# Approximate values from a learned model for materials that may not exist

## Si0.375Ge0.5Sn0.125/Si0.15625Ge0.84375 on AlAs0.75Sb0.25(001)
ML-HSE06 with spin–orbit coupling results
remark: this method failed a lab check
hole barrier from the first layer into the second: -0.11 eV

## InCuSiS4 (space group I-4), Sn on the In site
ML-r2SCAN with HSE06 band edges results
remark: further charges may be stable
transition level above valence band (+1/0): 1.63 eV

## CeSbSe3 (space group Cmcm)
ML-r2SCAN+rVV10 results
hole mass: 6.9 m_e

## Pb(111)–Sr-terminated SrHfO3(010) (orthorhombic perovskite type) interface
ML-r2SCAN+rVV10 with HSE06 band edges results
electron barrier: 2.75 eV